Machine-learning estimates, not calculations

Crystal & Space group & System & Method & Remark & Result \\
\hline
tetragonal tin(II) oxide & - & nitrogen–silver defect pair (N$_\text{i}$–Ag$_\text{Sn}$) & ML-predicted HSE06 & - & complex binding energy for Ag$_\text{Sn}^{-1}$ + N$_\text{i}^{+1}$ -> (Ag$_\text{Sn}$–N$_\text{i}$)$^{0}$ (positive = bound) 0.71 eV \\
2H-WSe2 & P63/mmc & Ta on W's site next to interstitial F & ML-estimated HSE06 & shallow levels aren't counted & trap level E$_t$ − E$_v$ (−2/−1) 0.37 eV \\
wurtzite gallium mononitride & - & carbon–silver defect pair (C$_\text{N}$–Ag$_\text{Ga}$) & ML-estimated HSE06 & - & complex binding energy for Ag$_\text{Ga}^{+1}$ + C$_\text{N}^{0}$ -> (Ag$_\text{Ga}$–C$_\text{N}$)$^{+1}$ (positive = bound) 2.45 eV \\
4H-carborundum & - & zinc–carbon defect pair (Zn$_\text{Si}$–C$_\text{Si}$) & ML-HSE06 & shallow levels aren't counted & trap level E$_t$ − E$_v$ (0/+1) 0.07 eV \\
β-Ga2O3 & C2/m & Cd on Ga's site next to S on O's site & ML-HSE06 & - & complex binding energy for Cd$_\text{Ga}^{-1}$ + S$_\text{O}^{+2}$ -> (Cd$_\text{Ga}$–S$_\text{O}$)$^{+1}$ (positive = bound) 1.02 eV \\
θ-aluminum(III) oxide & C2/m & Ta$_\text{i}$ diffusion, 2+ charge state & surrogate r2SCAN & - & migration barrier 1.11 eV \\
sphalerite-type cadmium(II) telluride & - & copper–phosphorus defect pair (Cu$_\text{i}$–P$_\text{Cd}$) & estimated HSE06 & - & complex binding energy for P$_\text{Cd}^{-1}$ + Cu$_\text{i}^{+1}$ -> (P$_\text{Cd}$–Cu$_\text{i}$)$^{0}$ (positive = bound) 0.78 eV \\
wurtzite aluminium nitride & P6$_3$mc & lithium–phosphorus defect pair (Li$_\text{i}$–P$_\text{Al}$) & ML-estimated HSE06 & shallow levels aren't counted & trap depth E$_c$ − E$_t$ (−2/−1) 0.08 eV \\
hafnium(IV) oxide (HfO$_2$) & Pca2$_1$ & tantalum–arsenic defect pair (Ta$_\text{Hf}$–As$_\text{O}$) & ML-estimated HSE06 & shallow levels aren't counted & trap depth E$_c$ − E$_t$ (−1/0) 1.23 eV \\
Co & P63/mmc & C migration by the vacancy mechanism, hcp, on Co's site, paired with a vacancy of Co & estimated r2SCAN & - & migration barrier 0.92 eV \\
zinc-blende indium monophosphide & F-43m & oxygen–gallium defect pair (O$_\text{P}$–Ga$_\text{P}$) & ML-predicted HSE06 & shallow levels aren't counted & trap level E$_t$ − E$_v$ (0/+1) 0.58 eV \\
wurtzite beryllium monoxide & P6$_3$mc & I$_\text{i}$ diffusion, 1- charge state & ML-estimated HSE06 & - & migration barrier 2.05 eV \\